Surrogate-model predictions

We ran surrogate r2SCAN meta-GGA on interstitial W diffusion in θ-Al2O3 (C2/m, #12) (net charge +4) and found that its migration barrier is 1.96 eV.